compound & functional & ρ [g/cm³] \\
\hline
amorphous Ga36S52Se12 & an ML model of a learned potential & 3.43 \\
melt-quenched amorphous SiO$_2$–La$_2$O$_3$–MgO (51.9 mol% SiO$_2$, 23.5 mol% La$_2$O$_3$, 24.7 mol% MgO) & an ML model of a learned potential & 4.31 \\
melt-quenched amorphous As$_{41}$Se$_{40}$S$_{19}$ (at.%) & an ML model of a learned potential & 3.87 \\
melt-quenched amorphous Ge$_{0.69}$Sc$_{0.22}$Ta$_{0.09}$O$_{1.58}$N$_{0.24}$ & an ML model of a learned potential & 4.20 \\
amorphous YSiAlTiO$_{x}$N$_{y}$ (Y:Si:Al:Ti = 55:23:14:8, O:N = 84:16) & an ML model of a learned potential & 4.29 \\
melt-quenched amorphous Sc$_{0.46}$Si$_{0.28}$Mg$_{0.26}$O$_{0.76}$N$_{0.5}$ & an ML model of a learned potential & 3.39 \\
melt-quenched amorphous Al$_2$O$_3$–La$_2$O$_3$–Ta$_2$O$_5$ (75 mol% Al$_2$O$_3$, 16 mol% La$_2$O$_3$, 9 mol% Ta$_2$O$_5$) & an ML model of a learned potential & 4.29 \\
melt-quenched amorphous Ge$_{17}$Te$_9$Se$_{58}$S$_{16}$ (at.%) & an ML model of a learned potential & 3.89 \\
melt-quenched amorphous SiO$_2$–La$_2$O$_3$–Ta$_2$O$_5$ (88.9 mol% SiO$_2$, 7.8 mol% La$_2$O$_3$, 3.3 mol% Ta$_2$O$_5$) & an ML model of a learned potential & 3.05 \\
melt-quenched amorphous Sb$_{18}$Se$_{82}$ (at.%) & an ML model of a learned potential & 4.69 \\
melt-quenched amorphous Si$_{53}$Te$_{39}$S$_8$ (at.%) & an ML model of a learned potential & 3.74 \\
melt-quenched amorphous Si$_{0.81}$Mg$_{0.19}$O$_{1.06}$N$_{0.5}$ & an ML model of a learned potential & 2.63 \\